Estimated by a model fitted to DFT

- 3C-carborundum (space group F-43m), complex of chromium in an interstitial position and a germanium atom occupying a silicon lattice site: estimated hybrid DFT (HSE06) binding energy Eb (Ge_Si⁰ + Cr_i⁺² -> (Ge_Si-Cr_i)⁺², energy cost of separating the pair) -0.02 eV
- InGaZnO4 (indium gallium zinc oxide) (space group P2/m), complex of a sodium atom occupying a zinc lattice site and a hafnium atom occupying an indium lattice site, long-range-ordered alloy: surrogate hybrid DFT (HSE06) binding energy Eb (EF = Ev + Eg/2, energy cost of separating the pair) 0.44 eV
- alpha-aluminum(III) oxide (space group R-3c), complex of a potassium atom occupying an aluminum lattice site and a cadmium atom occupying an aluminum lattice site: surrogate hybrid DFT (HSE06) binding energy Eb (Cd_Al⁰ + K_Al⁺¹ -> (Cd_Al-K_Al)⁺¹, energy cost of separating the pair) 0.83 eV
- cubic diindium trioxide, complex of a manganese atom occupying an indium lattice site and a carbon atom occupying an oxygen lattice site: ML-predicted hybrid DFT (HSE06) binding energy Eb (C_O⁺⁵ + Mn_In⁺¹ -> (C_O-Mn_In)⁺⁶, energy cost of separating the pair) 0.42 eV
- m-hafnium(IV) oxide, complex of a tin atom occupying a hafnium lattice site and a nitrogen atom occupying an oxygen lattice site: ML-predicted hybrid DFT (HSE06) binding energy Eb (N_O⁺⁴ + Sn_Hf⁰ -> (N_O-Sn_Hf)⁺⁴, energy cost of separating the pair) 0.36 eV
- wurtzite aluminium nitride (space group P63mc), complex of a tin atom occupying an aluminum lattice site and a carbon atom occupying a nitrogen lattice site: ML-estimated hybrid DFT (HSE06) binding energy Eb (C_N⁰ + Sn_Al⁺¹ -> (C_N-Sn_Al)⁺¹, energy cost of separating the pair) 0.63 eV
- α-quartz GeO2 (space group P3121), P on Ge's site next to Ti on Ge's site: ML-hybrid DFT (HSE06) binding energy Eb (n-type limit, EF = Ec, energy cost of separating the pair) 0.81 eV
- monoclinic zirconium(IV) oxide (space group P21/c), complex of a tantalum atom occupying a zirconium lattice site and a barium atom occupying a zirconium lattice site: ML-hybrid DFT (HSE06) binding energy Eb (Ba_Zr⁰ + Ta_Zr⁺¹ -> (Ba_Zr-Ta_Zr)⁺¹, energy cost of separating the pair) 0.22 eV
- 2H-moly disulfide, complex of a zirconium atom occupying a molybdenum lattice site and a boron atom occupying a molybdenum lattice site: ML-hybrid DFT (HSE06) binding energy Eb (neutral defects, energy cost of separating the pair) 0.9 eV
- alpha-quartz SiO2 (space group P3221), Mg on Si's site next to Nb on Si's site: ML-estimated hybrid DFT (HSE06) binding energy Eb (neutral defects, energy cost of separating the pair) 4.24 eV
- BN (space group F-43m), La on B's site next to interstitial H: surrogate hybrid DFT (HSE06) binding energy Eb (La_B⁰ + H_i⁺¹ -> (La_B-H_i)⁺¹, energy cost of separating the pair) 1.54 eV